## ScPd5Sn in P4/mmm
ML-DFT (r2SCAN) results
modulus of rigidity: 56 GPa

## YZr16Si7 in I422
ML-DFT (r2SCAN) results
modulus of rigidity: 72 GPa

## MnPd6Ga2 in P-1
ML-DFT (r2SCAN) results
modulus of rigidity: 43.0 GPa

## KNaV2W2O12 in C2
ML-DFT (r2SCAN) results
modulus of rigidity: 30.5 GPa

## Sc6Zn4IrPd in P4/mmm
ML-DFT (r2SCAN) results
modulus of rigidity: 49 GPa

## Ba5Gd3O in I4/mcm
ML-DFT (r2SCAN) results
modulus of rigidity: 10.4 GPa

## Pt15SiBa16 in Cm
ML-DFT (r2SCAN) results
modulus of rigidity: 17.7 GPa

## Rb3Bi7O9Te3 in P6_3
ML-DFT (r2SCAN) results
modulus of rigidity: 9.2 GPa